{"formula": "Mn2SnGe", "sg": "Imm2", "xc": "ML-DFT-r2SCAN", "estimated band gap Eg [eV]": 0.00}
{"formula": "Al2MgO4", "sg": "Fd-3m, No. 227", "case": "vacancy-mediated O self-diffusion, ion charge: -2, path: the easiest", "xc": "ML-HSE06 on a learned potential's paths", "Em [eV]": 1.04}
{"formula": "InZnMg", "sg": "P6_3/mmc, No. 194", "xc": "ML-DFT-r2SCAN", "estimated band gap Eg [eV]": 0.00}
{"formula": "GaScMg2", "sg": "P3m1, No. 156", "xc": "ML-r2SCAN+rVV10, from the Fermi surface", "average Drude plasma frequency [eV]": 3.75}
{"formula": "Li2MnO6", "sg": "R-3, No. 148", "case": "neutral point defect Vac_Mn, Mn-rich", "xc": "ML-DFT-r2SCAN", "formation enthalpy [eV]": 8.41}
{"formula": "Ti2In3Ni8Ru3Au2", "sg": "Cm", "case": "(010) surface", "xc": "ML-DFT-r2SCAN", "surface energy per unit area [J/m2]": 1.73}
{"formula": "Y16Al15VO48", "sg": "P-1", "xc": "ML-DFT-HSE06", "estimated band gap Eg [eV]": 3.41}
{"formula": "Rb2PuReCl8F3", "sg": "I4/mmm", "xc": "ML-r2SCAN+rVV10", "hole effective mass mh* [m_e]": 7.6}
{"formula": "Au2O7Se2", "sg": "Pba2, No. 32", "case": "point defect Rh_i", "xc": "ML-DFT-HSE06", "remark": "further charges may be stable", "trap level Et − Ev (+/0) [eV]": 1.82}
{"formula": "monolayer ZrNCl supported on RhTe2", "xc": "ML-r2SCAN+rVV10", "work per unit area to rigidly separate the interface [J/m2]": 0.22}
{"formula": "indium in copper at 900 K", "xc": "ML-DFT-r2SCAN", "segregation free energy at grain boundaries (ΔF_seg) [eV]": -0.54}
{"formula": "CsSbAs", "sg": "C2/m, No. 12", "xc": "ML-DFT-r2SCAN", "high-frequency dielectric constant ε∞ (r2SCAN)": 7.57}